## 1L WSSe (Se side down) in contact with AuIn2 (111)
ML-r2SCAN+rVV10 with HSE06 band edges results
remark: this method failed a lab check
Schottky barrier height for electrons: 0.87 eV

## SrLaMnNbO6 (Pc)
ML-r2SCAN+U results
CBM effective mass: 5.3 m_0

## MgCdSi2P4 (I-4, tetragonal)
ML-r2SCAN meta-GGA results
B_0: 81 GPa

## Mg8Be14Zn3Te21S4 (P21, monoclinic)
ML-HSEsol results
predicted band gap: 3.01 eV